Learned estimates of DFT results for known or invented materials (not calculations):

| formula | space group | functional | remark | result |
|---|---|---|---|---|
| Ru3Ir on amorphous HfO2 with 4.5 O/nm² between them | - | ML-r²SCAN | a learned potential made the glass; this method failed a lab check | effective metal work function 5.11 eV |
| monoclinic Cr17P18H3 | P21/c, no. 14 | ML-HSE06 | - | predicted electronic band gap 0.00 eV |